# Learned estimates of DFT results (not simulated directly)

Al7Ga2BiP8 in Pmmn, (010) slab, from the bulk band edges by ML-DFT-HSE06 -> ionization potential (IP) 5.28 eV
C2H6N10 in P-1, (10-1) slab, from the bulk band edges by ML-DFT-HSE06 -> ionization potential (IP) 7.00 eV
ordered In0.5Al0.5Te in Ibam, (010) slab, from the bulk band edges by ML-DFT-HSE06 -> ionization potential (IP) 4.67 eV
indium monoselenide in P63mc, (11-20) slab, from the bulk band edges by ML-DFT-r2SCAN -> ionization potential (IP) 5.24 eV